Machine-learning estimates, not calculations

We ran ML-predicted r2SCAN+rVV10 on a Bi2Se3(0001) [R-3m]/CuCrO2(1-102) [R-3m] junction and found that its work of interfacial separation is 0.45 J m-2. When a LaZn5(11-21) [P6/mmm]/Fe3C(010) [Pnma] junction is calculated with ML-predicted r2SCAN+rVV10, the work of interfacial separation is 3.27 J m-2. When a Co2MnSn(100) [Fm-3m]/V2GaC(0001) [P6_3/mmc] junction is calculated with ML-predicted r2SCAN+rVV10, the work of interfacial separation is 5.19 J m-2. When a ScB2(10-11) [P6/mmm]/CaSe(100) [Fm-3m] junction is calculated with ML-predicted r2SCAN+rVV10 (remark: this method failed a lab check: work of separation), the work of interfacial separation is 0.82 J m-2. We ran ML-predicted r2SCAN+rVV10 on a NbP(101) [I4_1md]/CdF2(111) [Fm-3m] junction (remark: this method failed a lab check: work of separation) and found that its work of interfacial separation is 1.23 J m-2. When Fm-3m Rh(111) on I4/mcm CuAl2(110) is calculated with ML-predicted r2SCAN+rVV10, the work of interfacial separation is 4.77 J m-2. We ran ML-predicted r2SCAN+rVV10 on a ScVO4(101) [I4_1/amd]/Sr2TiO4(001) [I4/mmm] junction and found that its work of interfacial separation is 1.16 J m-2. We ran ML-predicted r2SCAN+rVV10 on a Nb3Pt(110) [Pm-3n]/Cu2SnTe3(010) [Imm2] junction and found that its work of interfacial separation is 2.45 J m-2.